compound, symmetry, case, method, remark, result
TlGeAsO6, "P321, No. 150", -, ML-r²SCAN+rVV10, -, effective mass of holes 5.3 m_e
K2SrThTe4, "P2/m, No. 10", at 300 K, ML-r²SCAN+rVV10, -, isotopically pure κ_ph 1.97 W/mK
LaPd3Rh4O12(111) slab, "Im-3, No. 204", -, ML-r²SCAN, -, surface energy σ 1.48 J/m2
Sr4HfTa3Al2, "Cm, No. 8", -, ML-r²SCAN, -, intrinsic resistivity at 300 K 88 micro-ohm cm
RuAl(110) in contact with litharge-structured PbO(001), -, -, ML-r²SCAN+rVV10, this method failed a lab check, interfacial cleavage energy 0.98 J/m2
amorphous Co36Fe20P34Zr10, -, -, ML-r²SCAN, a learned potential made the glass, density ρ 6.98 g/cc
PdV2O6, C2/m, -, ML-r²SCAN, -, total (electronic + ionic) dielectric constant 13.9
LaRh2 contact on AlAs(110), -, -, ML-r²SCAN, -, interface energy per unit area 0.07 J/m2
Ba2MnZrO6, "Fm-3m, No. 225", -, ML-r²SCAN+U, -, effective mass of holes 2.31 m_e
Cr6GaAs, "R-3, No. 148", -, ML-r²SCAN, -, elastic shear modulus 72 GPa
Li2GeSe3, "Cmc21, No. 36", -, ML-r²SCAN, -, electronic contribution to the dielectric constant 5.17
RbCr3O8(112) slab, "C2/m, No. 12", from the bulk band edges, ML-HSE, -, ionisation energy 8.14 eV
full-Heusler ScAu2Al, -, -, ML-r²SCAN, -, elastic shear modulus 22.0 GPa
amorphous Si53La41Sr6 oxide, -, -, ML-r²SCAN, a learned potential made the glass, static dielectric constant 12.7
P63/m Nb3S4(10-10)/Cmc21 ZrGeTe4(010), -, -, ML-r²SCAN+rVV10 with HSE06 band edges, this method failed a lab check, electron Schottky barrier 0.36 eV
V3Ca3O, "Fd-3m, No. 227", "V–Ca exchange defect, charge: 0", ML-r²SCAN, -, energy cost of swapping two nearby atoms 2.27 eV